Ba$_{5}$Si$_{2}$GeTe$_{8}$S$_{8}$ (P4) was studied in ML-r2SCAN+rVV10 (remark: without LO-TO splitting), where its highest zone-center phonon equals 567 cm-1.